formula, symmetry, functional, remark, r2SCAN Eg w/o SOC [eV]
CaAc2Se4, P-1, ML-DFT-r2SCAN, -, 2.15
AsCa6P4S3Sc3, Pc, ML-DFT-r2SCAN, -, 0.72
BiTlF6, R-3, ML-DFT-r2SCAN, -, 3.02
CaCd2Rb2Te4, C2/m, ML-DFT-r2SCAN, -, 1.84
AgIn5S8, C2, ML-DFT-r2SCAN, -, 0.86
C7H5Br2O2Ta, P21/m, ML-DFT-r2SCAN, -, 2.36
KNaAg2Se2, P-3m1, ML-DFT-r2SCAN, -, 0.52
Al3O7SrY, Cmm2, ML-DFT-r2SCAN, -, 5.00
Cl5Li4Rb, C2/m, ML-DFT-r2SCAN, -, 6.23
Bi2FInO4, P1, ML-DFT-r2SCAN, -, 2.79
Mg4S8Te4Zn7, I222, ML-DFT-r2SCAN, -, 1.51
Ag3In2O6Y, I4mm, ML-DFT-r2SCAN, -, 0.75
CeK2Li2O4, C2/m, ML-DFT-r2SCAN, -, 2.69
CCu3O8V, Cm, ML-DFT-r2SCAN, -, 0.88
O4SSb, Cc, ML-DFT-r2SCAN, -, 3.85
Al2CaSe4, P2_1/c, ML-DFT-r2SCAN, -, 3.27
Mg2O3Zn, Fddd, ML-DFT-r2SCAN, -, 3.74
BiS3Tm, P6_3, ML-DFT-r2SCAN, 4f levels left out, 1.97
FN3Ta2, C2/m, ML-DFT-r2SCAN, -, 2.07
LaN4NbSr2, Pmn2_1, ML-DFT-r2SCAN, -, 2.10
BrFOSY2, P1, ML-DFT-r2SCAN, -, 3.71
Cs3FS4Te, P-43m, ML-DFT-r2SCAN, -, 2.29
Rb2InAs2, P21/c, ML-DFT-r2SCAN, -, 1.18
Cd3Cl6Sb2Zn3, P4mm, ML-DFT-r2SCAN, -, 1.14